{"compound": "Bi6 Pu3 Se1 Te1 Ti3", "space_group": "Immm, no. 71", "system": "(031) surface plane", "method": "ML-DFT-r2SCAN", "surface energy [J/m²]": 0.5}